Approximate values from a learned model for known or invented materials (not simulated directly):

ScMgPt2 (space group P-421m)
functional: ML-r²SCAN
intraband plasma frequency: 5.46 eV

MnNiRhGa (space group I4mm)
functional: ML-r²SCAN
intraband plasma frequency: 4.65 eV

Y5PtGa2 (space group Pbam)
functional: ML-r²SCAN
intraband plasma frequency: 1.92 eV

Ti2V2CoTcGa2 (space group P-4m2)
functional: ML-r²SCAN
intraband plasma frequency: 1.49 eV

Mg4RhBi (space group C2/c)
functional: ML-r²SCAN
intraband plasma frequency: 2.85 eV

Ba2Pt4GaB3 (space group P-4m2)
functional: ML-r²SCAN
intraband plasma frequency: 4.13 eV

Ba3Rh2Zn7 (space group I4/mmm)
functional: ML-r²SCAN
intraband plasma frequency: 2.79 eV

ordered Hf0.5Ti0.5Ru (space group P4/mmm)
functional: ML-r²SCAN
intraband plasma frequency: 4.17 eV

Y21Co2Bi4Ru6 (space group R-3m)
functional: ML-r²SCAN
intraband plasma frequency: 1.56 eV

ZrSe (space group Pnma)
functional: ML-r²SCAN
intraband plasma frequency: 2.20 eV

Au2RuSe3 (space group P63/mmc)
functional: ML-r2SCAN+rVV10
intraband plasma frequency: 1.11 eV

Ta4B3 (space group Pmmn)
functional: ML-r²SCAN
intraband plasma frequency: 4.18 eV

NiPt7 (space group R-3m)
functional: ML-r²SCAN
intraband plasma frequency: 6.72 eV

Ti7PRhN4 (space group Cmcm)
functional: ML-r²SCAN
intraband plasma frequency: 2.84 eV

SnPd2MgSe4 (space group I-42m)
functional: ML-r2SCAN+rVV10
intraband plasma frequency: 2.39 eV

In2Cu9Sn (space group P-3)
functional: ML-r²SCAN
intraband plasma frequency: 6.59 eV

Ni2Zn3 (space group P4/mmm)
functional: ML-r²SCAN
intraband plasma frequency: 5.96 eV

TiW (space group Pmmn)
functional: ML-r²SCAN
intraband plasma frequency: 4.40 eV

Ba5Zn4Ga (space group C2/m)
functional: ML-r²SCAN
intraband plasma frequency: 2.18 eV

Y3Ti2Al3Ga4Ag3Rh5 (space group I4mm)
functional: ML-r²SCAN
intraband plasma frequency: 3.01 eV

AcAlSi2Pd4Pt6 (space group C2/c)
functional: ML-r²SCAN
intraband plasma frequency: 3.26 eV

Nb12Zn12Pd4Rh7N (space group P-62m)
functional: ML-r²SCAN
intraband plasma frequency: 2.33 eV

Sc6AsSe3Te2 (space group Cm)
functional: ML-r²SCAN
intraband plasma frequency: 2.80 eV

Sc4RuIr3 (space group I4/mmm)
functional: ML-r²SCAN
intraband plasma frequency: 5.14 eV

Pr3Sc3Co6Pt5 (space group P-42m)
functional: ML-r²SCAN
intraband plasma frequency: 2.16 eV

HfIr2Pd (space group P4/mmm)
functional: ML-r²SCAN
intraband plasma frequency: 5.55 eV

Sr3BBi (space group C2/m)
functional: ML-r²SCAN
intraband plasma frequency: 1.53 eV

La8CuTl2 (space group C2/m)
functional: ML-r²SCAN
intraband plasma frequency: 2.09 eV

SnPd4 (space group I4/mmm)
functional: ML-r²SCAN
intraband plasma frequency: 5.73 eV

Cu24Al7As (space group Pm-3m)
functional: ML-r²SCAN
intraband plasma frequency: 6.40 eV

V3Au (space group P4/nmm)
functional: ML-r²SCAN
intraband plasma frequency: 3.49 eV

Ag24BeSi7O32 (space group R3)
functional: ML-r²SCAN
intraband plasma frequency: 0.74 eV